Estimated by a model fitted to DFT

F-43m GaAs(110) on I4/mmm Tb2O2Te(103) / ML-r²SCAN+rVV10 / work of separation W_sep 0.61 J/m^2
Mo2N (001) (I4_1/amd) on top of RuO2 (110) (P4_2/mnm) / ML-r²SCAN+rVV10 / work of separation W_sep 2.94 J/m^2